Machine-learning estimates, not calculations

estimated HSE06 gives a single N atom replacing O and Be at a site normally held by Al side by side in α-Al2O3 (remark: shallow levels aren't counted) a position of the -1/-2 level above the VBM of 3.9 eV.
ML-predicted HSE06 gives B on Hf's site next to interstitial F in monoclinic HfO2 (space group P21/c) (remark: shallow levels aren't counted) a -2/-3 level, VBM-referenced of 5.52 eV.
ML-predicted HSE06 gives a complex of substitutional carbon on the oxygen sublattice and a manganese atom at an interstitial site in wurtzite ZnO (space group P63mc) (remark: shallow levels aren't counted) a thermodynamic charge transition level (+1/0) from the valence band of 2.15 eV.
ML-estimated HSE06 gives the C_i defect paired with a single H interstitial at nearest-neighbour distance in rhombohedral perovskite LaAlO3 (remark: shallow levels aren't counted) a transition level above valence band (+2/+1) of 2.38 eV.
surrogate HSE06 predicts that rhenium replacing an indium atom next to titanium in place of one gallium atom in crystalline InGaZnO4, with Ga and Zn ordered in rows (remark: shallow levels aren't counted) has a transition level above valence band (+3/+2) of 1.93 eV.
ML-HSE06 predicts that one Li atom in an interstitial position with Te substituting for Si as its nearest neighbour in diamond cubic Si (space group Fd-3m) (remark: shallow levels aren't counted) has a transition level above valence band (+3/+2) of 0.23 eV.
surrogate HSE06 gives the first-neighbour pair formed by a single Ga atom replacing O and one N atom in place of a host O atom in rock-salt MgO (remark: shallow levels aren't counted) a transition level above valence band (+2/0) of 3.04 eV.
ML-HSE06 predicts that the Zr vacancy with Y occupying one Zr site as its nearest neighbour in monoclinic ZrO2 (remark: shallow levels aren't counted) has a -1/-3 thermodynamic level (from VBM) of 2.14 eV.
ML-predicted HSE06 predicts that the O_N-Sr_Si complex in orthorhombic Si2N2O (remark: shallow levels aren't counted) has a thermodynamic charge transition level (-1/-3) from the valence band of 6.2 eV.
estimated HSE06 predicts that the Be_i defect adjacent to B at a site normally held by La in hexagonal La2O3 (remark: shallow levels aren't counted) has a transition level above valence band (0/-2) of 4.6 eV.
ML-estimated HSE06 predicts that Mg on Ge's site next to Zn on Ge's site in germanium (remark: shallow levels aren't counted) has a -2/-3 thermodynamic level (from VBM) of 0.49 eV.
surrogate HSE06 predicts that the nearest-neighbour configuration of an empty Ga lattice site and the V_Ga defect in wurtzite GaN (remark: shallow levels aren't counted) has a transition level above valence band (-3/-4) of 2.67 eV.